Surrogate-model predictions

Formula	Method	Remark	Work of separation [J/m²]
Fm-3m ThGe(100) on Pa-3 PdAs2(100)	ML-estimated r²SCAN+rVV10	-	2.04
I-42d MgGeP2(100)/F-43m ZnS(110) interface	ML-estimated r²SCAN+rVV10	-	0.66
R-3m KNdTe2(10-14)/Fm-3m SnTe(110) interface	ML-estimated r²SCAN+rVV10	-	0.48
P6/mmm TaB2(10-12)/P6_3/mmc Ti3SiC2(10-12) interface	ML-estimated r²SCAN+rVV10	-	4.3
R-3m PtCoO2(01-12)/Fm-3m CaSe(100) interface	ML-estimated r²SCAN+rVV10	this method failed a lab check: work of separation	0.9
Cmcm Pd3S(001) on C2/m SrBi2O4(100)	ML-estimated r²SCAN+rVV10	this method failed a lab check: work of separation	0.87
Fm-3m SrSe(100)/Fm-3m Li3Sb(110) interface	ML-estimated r²SCAN+rVV10	-	0.74
Fd-3m HfW2(100)/P-6m2 MoP(0001) interface	ML-estimated r²SCAN+rVV10	-	5.55